Estimates, from a fitted model

compound | ML-estimated Debye characteristic temperature [kelvins]
Co7Ta3 = 387
YbMg4Au = 249
TbN2 [Fm-3m] = 432
Na6CaZn2Ge3 = 275
KSr4P3 = 249
Sr0.9Ge0.1Se0.88Te0.12 = 244
Sr2CuTe0.06W0.94O6 = 362
ScW2Ga4 = 367
ScCo3I9 = 128
Pt2MnSi = 246
Zr5AgIn3 = 273
LaCo2Al9 = 482
YbGa3 [Pm-3m] = 258
P7Sb5Pd9 = 257
YbLi5Sn4 [R3m] = 235
ZrAs1.264Yb0.316Se0.39 = 281